Estimated by a model fitted to DFT

corundum (Al2O3), Cl_O substitutional defect directly beside one Ga atom in place of a host O atom by estimated HSE06 (remark: shallow levels aren't counted) => transition level below conduction band (+2/+1) 4.88 eV
baddeleyite-type HfO2, complex of substitutional Ni on the Hf sublattice and Sc at a Hf site by ML-estimated HSE06 (remark: shallow levels aren't counted) => distance of the -2/-3 level below the conduction band 3.73 eV